Predictions of a model fitted to DFT for possibly hypothetical materials (not first-principles results):

We ran an ML model of a learned potential on amorphous Se35As29S26Te10 and found that its dens. is 3.9 g/cm3.
When amorphous S55Te28Ga17 is calculated with an ML model of a learned potential, the dens. is 3.9 g/cm3.
We ran an ML model of a learned potential on amorphous Se54Sb23S15Ge8 and found that its dens. is 4.5 g/cm3.
We ran an ML model of a learned potential on amorphous Si0.76La0.24O1.69N0.13 and found that its dens. is 3.3 g/cm3.